Surrogate-model predictions for real and hypothetical materials (not simulated directly):

formula, functional, remark, threshold-voltage change (ΔV_TH) [V]
"a-SiO2/(Li,Ge)O_x/a-HfO2 (Li:Ge = 75:25 in the interlayer)", ML-DFT (r2SCAN), a learned potential made the glass; this method failed a lab check; the HfO2 is largely crystalline, -0.71
"a-SiO2/(Ba,Rb)O_x/a-HfO2 (interlayer with Ba:Rb = 50:50 and 3.6×10¹⁴ cations cm⁻²)", ML-DFT (r2SCAN), a learned potential made the glass; this method failed a lab check; the HfO2 is largely crystalline, -1.80